All results below come from a machine-learned surrogate that estimates what the named method would give; none is a calculation or measurement. Some random noise has been added.

With ML-predicted r2SCAN, the segregation energy (best interface site versus semiconductor bulk, negative values favour pile-up) for the Bi/Si(111) heterointerface hosting a single Be atom replacing Si (remark: an idealized interface) is -0.8 eV.
At the ML-predicted r2SCAN level, the best-site segregation energy for the As_Si substitutional defect at the interface between YS (relaxed from COD 1539528) and Si(111) (remark: an idealized interface) is -0.82 eV.
The value we adopt for the ML-predicted r2SCAN segregation energy (minimum dopant energy over interface sites minus its energy within the semiconductor) of Al on a host lattice site where V3Pd meets Si(111) (remark: an idealized interface) is -1.69 eV.
We report the ML-predicted HSE06 trapping energy (energy released when the neutral cluster binds one more neutral interstitial) for Hf at an interstitial site attached to a vacancy whose nearest neighbours include two Se in Si (Fd-3m) as 2.60 eV.
Within the ML-predicted HSE06 approximation, the pair stabilization energy (energy saved by combining two neutral defects into a neutral complex) for a complex of O occupying one As site and the F-on-As substitution at nearest-neighbour separation in zinc-blende GaAs takes the value 0.4 eV.
This section concerns monoclinic ZrO2 containing the Bi_O substitutional defect and the Ge_Zr substitutional defect as nearest neighbours, whose association energy (energy released on pairing, with all species neutral) in ML-predicted HSE06 is 1.7 eV.
The value we adopt for the ML-predicted HSE06 neutral complex binding energy of Si2N2O containing a single Nb atom replacing N and an extra Mn atom between lattice sites as nearest neighbours is about 1.0 eV.
Within ML-predicted r2SCAN+rVV10, the work of separation after relaxation for the Pt(001)/zircon-type ZrSiO4(100) interface after the addition of 3.2e14 atoms/cm² of O (remark: this method failed a lab check: a work of adhesion's change between two substrates) comes to about 1.3 J/m².
ML-predicted HSE06 predicts the interstitial-to-cluster binding energy for an interstitial Fe atom held at a monovacancy with two C substituted in its first shell in Ge (remark: all defects neutral) to be 3.87 eV.
Method: ML-predicted r2SCAN+rVV10; property: relaxed separation work; structure: In(101)/rock salt-type ZrC(001) with 7.2 S atoms per square nanometre between film and substrate (remark: this method has passed no lab check, and failed one on pairs that react); value: 0.4 J/m2.
Property: interface segregation energy; system: the Sn_Si substitutional defect at the interface of NiGe on Si(111) (remark: an idealized interface); ML-predicted r2SCAN value: about -0.5 eV.
The ML-predicted HSE06 prediction for the complex binding energy (sum of the two neutral formation energies minus that of the neutral pair) of the nearest-neighbour pair of the Nb_Ga substitutional defect and substitutional Cl on the As site in GaAs is 0.7 eV.
This section concerns the defect in Si made by adding an extra Al atom between lattice sites to a monovacancy with one C substituted in its first shell, whose interstitial binding energy (relative to the existing neutral cluster and a distant neutral interstitial, positive if bound) in ML-predicted HSE06 is 6.6 eV.
With ML-predicted HSE06, the association energy (energy released on pairing, with all species neutral) for the first-neighbour pair formed by a single P atom replacing Se and the P-on-W substitution in bulk 2H-WSe2 is 0.4 eV.
